# A fitted model's guesses for materials that may not exist (not simulated directly)

ML-DFT-r2SCAN predicts that monoclinic Bi1 Rb1 S4 Si1(001) [P2₁/c] has an ionization potential (IP) of 4.2 eV.

ML-r²SCAN+rVV10 predicts that Cr2Sr(TeO3)2 [C2/m] has an effective mass of a hole (m*h) of 2.1 mₑ.

ML-DFT-HSE06 gives monoclinic Ga2 Mg1 O6 Ti1(010) [P2₁/c] (from the bulk band edges) an ionization potential (IP) of 8.3 eV.

ML-DFT-HSE06 gives monoclinic Cs1 Na1 O4 Sc2 [Pc] a predicted band gap of 5.2 eV.

ML-r²SCAN with HSE06 band edges gives PtBi₂ deposited on β-Ga₂O₃(100) (remark: this method failed a lab check) an n-type Schottky barrier of 0.5 eV.

ML-DFT-HSE06 predicts that monoclinic O8 Si1 Y4 [C2/m] has a predicted band gap of 5.6 eV.

ML-DFT-r2SCAN predicts that rhombohedral As13 Co7 Mn6 Na3 [R3̄] has an unscreened plasma frequency of 1.7 eV.

ML-DFT-HSE06 gives monoclinic In1 Na1 Se8 W2(110) [C2/c] (from the bulk band edges) an ionization potential (IP) of 5.7 eV.

ML-DFT-HSE06 gives triclinic Ag1 F6 Sr1(11̄1) [P1̄] (from the bulk band edges) an ionization potential (IP) of 9.7 eV.

ML-r²SCAN+rVV10 with HSE06 band edges gives trigonal SiO₂(101̄1) covered by β-BiF₃(010), lattice match 2 a VBO (BiF₃ relative to SiO₂) of 0.1 eV.

ML-DFT-r2SCAN predicts that Sb deposited on ZnSe(110) has a γ_int of 0.6 J/m².

ML-r²SCAN+rVV10 gives HfMo3W12Se8S24 [P21] a me* of 1.0 mₑ.

ML-DFT-r2SCAN predicts that tetragonal Cu1 Rh2 Y5(112) [I4/mcm] has a work function Φ of 2.9 eV.

ML-RPBE gives orthorhombic Al3 Cu1 Ti4(101) [Pnnm] a CO adsorption energy (RPBE) of -2.3 eV.

ML-DFT-r2SCAN predicts that cubic Ir1 O6 Ra2 Zn1 [Fm3̄m] has a me* of 1.7 mₑ.

ML-r²SCAN+rVV10 with HSE06 band edges gives Re(0001) on Si3N4(10−10) (α-silicon nitride structure) an n-type Schottky barrier of 3.9 eV.

ML-DFT-r2SCAN predicts that SrCaZn4 [F-43m] has a B0 of 47 GPa.

ML-DFT-HSE06 predicts that triclinic Br1 Cl7 O4 Pd8 [P1] has a predicted band gap of 1.9 eV.

ML-r²SCAN+rVV10 gives tetragonal Al1 Li1 Mg1 Te4 Zn1 [I4̄] a ΔHf of -0.8 eV per atom.

ML-r²SCAN with HSE06 band edges gives Ta2Si on AlGaN2(10-10) (remark: this method failed a lab check) an n-type Schottky barrier of 1.5 eV.

ML-r²SCAN+rVV10 with HSE06 band edges gives P63/mmc Hf(10-10) on P42/mnm SnO2(101) (remark: this method failed a lab check) an n-type Schottky barrier of -0.4 eV.

ML-r²SCAN+rVV10 with HSE06 band edges predicts that nickel incorporated on the tungsten sublattice (Ni_W) in hexagonal Mo1 Se6 W2 [P6̄m2] (remark: further charges may be stable) has a (+1/0) charge transition level above the VBM of 0.2 eV.

ML-r²SCAN with HSE06 band edges predicts that Se vacancy in BaCaSe2F2 [P21212] (in the growth that favours it most) (remark: further charges may be stable) has a midgap formation energy of 0.6 eV.

an ML model of a dielectric-dependent hybrid + SOC predicts that the AgNbO₃/La₀.₅Bi₀.₅AlO₃ heterojunction grown on SrTiO₃(001) (remark: this method failed a lab check) has a CBO (La₀.₅Bi₀.₅AlO₃ relative to AgNbO₃) of 1.4 eV.